Q: What does ML-r²SCAN give for H₂₅C₁₁N₉O₁₁ (space group P222)?
A: The mean lattice thermal conductivity with one isotope of each element at 300 K by the Boltzmann equation in r2SCAN is 1.36 W/(m K).

Task: estimate the ML-r2SCAN+rVV10 result for ordered Cd₀.₅Zn₀.₅GeP₂ (space group I4̄) (temperature: 300).
Answer: mean lattice thermal conductivity with one isotope of each element at 300 K by the Boltzmann equation in r2SCAN 21.0 W/(m K)

Task: estimate the ML-r2SCAN+rVV10 result for ordered BeS₀.₅Se₀.₅ (space group I4̄2d) (temperature: 300).
Answer: mean lattice thermal conductivity with one isotope of each element at 300 K by the Boltzmann equation in r2SCAN 73 W/(m K)

Q: What does ML-r²SCAN give for Mg3(AsO4)2 (space group P21/c) (at 300 K)?
A: The isotopically pure lattice thermal conductivity is 7.4 W/(m K).

Task: estimate the ML-r²SCAN result for SiSnGe2Os4C8 (space group P-1) (at 300 K).
Answer: isotopically pure lattice thermal conductivity 26.2 W/(m K)

Task: estimate the ML-r2SCAN+U result for Bi2 Cl8 Mn1 (space group C2/m) (at 300 K).
Answer: isotopically pure lattice thermal conductivity 0.76 W/(m K)

Task: estimate the ML-r²SCAN result for Bi3 Ca4 O10 Tb1 (space group Cm) (at 300 K).
Answer: isotopically pure lattice thermal conductivity 2.19 W/(m K)

Task: estimate the ML-r²SCAN result for Ba3Ga2SnO8 (space group P-3m1) (at 300 K).
Answer: isotopically pure lattice thermal conductivity 2.31 W/(m K)

Task: estimate the ML-r²SCAN result for TiGa4Pd2O12 (space group P2/m).
Answer: mean lattice thermal conductivity with one isotope of each element at 300 K by the Boltzmann equation in r2SCAN 11.2 W/(m K)

Task: estimate the ML-r²SCAN result for Ca1 O6 Si2 Zn1 (space group C2/c) (at 300 K).
Answer: isotopically pure lattice thermal conductivity 5.3 W/(m K)

Q: What does ML-r2SCAN+U give for KCuPO4 (space group Pbca) (at 300 K)?
A: The isotopically pure lattice thermal conductivity is 1.35 W/(m K).

Task: estimate the ML-r²SCAN result for Br1 O4 Tb3 (space group Cmcm).
Answer: mean lattice thermal conductivity with one isotope of each element at 300 K by the Boltzmann equation in r2SCAN 5.6 W/(m K)

Q: What does ML-r2SCAN+U give for F6 Rb3 Ti1 (space group P1̄) (at 300 K)?
A: The isotopically pure lattice thermal conductivity is 0.80 W/(m K).

Q: What does ML-r²SCAN give for Cd3ZnTe4 (space group P-43m) (temperature: 300)?
A: The mean lattice thermal conductivity with one isotope of each element at 300 K by the Boltzmann equation in r2SCAN is 4.8 W/(m K).

Q: What does ML-r²SCAN give for Au1 O8 Ta3 (space group P2₁/c) (at 300 K)?
A: The isotopically pure lattice thermal conductivity is 2.08 W/(m K).

Task: estimate the ML-r²SCAN result for C₁₇H₁₂N₂O₃ (space group Amm2) (temperature: 300).
Answer: mean lattice thermal conductivity with one isotope of each element at 300 K by the Boltzmann equation in r2SCAN 1.84 W/(m K)

Q: What does ML-r2SCAN+rVV10 give for As6 Ca5 In2 (space group Pbam)?
A: The mean lattice thermal conductivity with one isotope of each element at 300 K by the Boltzmann equation in r2SCAN is 2.12 W/(m K).

Task: estimate the ML-r²SCAN result for Cu1 S1 Se1 Y1 (space group Pnma) (at 300 K).
Answer: isotopically pure lattice thermal conductivity 1.63 W/(m K)

Q: What does ML-r2SCAN+rVV10 give for ordered Li₂MgSi₀.₇₅Sn₀.₂₅S₄ (space group P2/c) (temperature: 300)?
A: The mean lattice thermal conductivity with one isotope of each element at 300 K by the Boltzmann equation in r2SCAN is 1.65 W/(m K).

Task: estimate the ML-r²SCAN result for Al1 Li1 O2 (space group R3̄m) (temperature: 300).
Answer: mean lattice thermal conductivity with one isotope of each element at 300 K by the Boltzmann equation in r2SCAN 25.2 W/(m K)

Task: estimate the ML-r2SCAN+rVV10 result for PaCl4 (space group C2/m) (at 300 K).
Answer: isotopically pure lattice thermal conductivity 1.86 W/(m K)

Task: estimate the ML-r2SCAN+U result for Ba1 Dy3 Mn4 O15 Se1 (space group P1̄) (at 300 K).
Answer: isotopically pure lattice thermal conductivity 3.8 W/(m K)

Q: What does ML-r²SCAN give for Lu2Ti2SiBi4O15 (space group P21/c) (at 300 K)?
A: The isotopically pure lattice thermal conductivity is 1.34 W/(m K).

Q: What does ML-r2SCAN+rVV10 give for Mg3ScN3 (space group P63/mmc) (temperature: 300)?
A: The mean lattice thermal conductivity with one isotope of each element at 300 K by the Boltzmann equation in r2SCAN is 10.6 W/(m K).

Q: What does ML-r2SCAN+U give for Cr1 F6 Tl2 (space group P3̄m1) (at 300 K)?
A: The isotopically pure lattice thermal conductivity is 0.68 W/(m K).

Q: What does ML-r²SCAN give for Bi1 Cs1 Sn1 (space group Pnma) (temperature: 300)?
A: The mean lattice thermal conductivity with one isotope of each element at 300 K by the Boltzmann equation in r2SCAN is 0.240 W/(m K).

Task: estimate the ML-r2SCAN+rVV10 result for Ga1 In1 S3 (space group Cmc2₁) (at 300 K).
Answer: isotopically pure lattice thermal conductivity 5.7 W/(m K)

Q: What does ML-r2SCAN+rVV10 give for Cl3 Np1 Y1 (space group C2/m)?
A: The mean lattice thermal conductivity with one isotope of each element at 300 K by the Boltzmann equation in r2SCAN is 3.15 W/(m K).

Q: What does ML-r²SCAN give for ordered In₀.₄Al₀.₆As (space group Cmc2₁)?
A: The mean lattice thermal conductivity with one isotope of each element at 300 K by the Boltzmann equation in r2SCAN is 15.5 W/(m K).

Q: What does ML-r2SCAN+U give for Ca1 Cu3 O4 (space group P2/m) (at 300 K)?
A: The isotopically pure lattice thermal conductivity is 8.8 W/(m K).

Q: What does ML-r2SCAN+U give for Bi1 Dy1 Fe1 Mg1 O6 (space group Pc) (at 300 K)?
A: The isotopically pure lattice thermal conductivity is 2.15 W/(m K).

Task: estimate the ML-r2SCAN+U result for As2 Cu1 Mn2 O8 (space group P1̄) (at 300 K).
Answer: isotopically pure lattice thermal conductivity 5.8 W/(m K)